Estimates, from a fitted model

Columns: ML-estimated formation energy [eV/atom]; ML-estimated volume per atom [Å³]
In0.8952Y0.0778U = -0.21, 25.6
Na3ThCl7 = -2.29, 26.0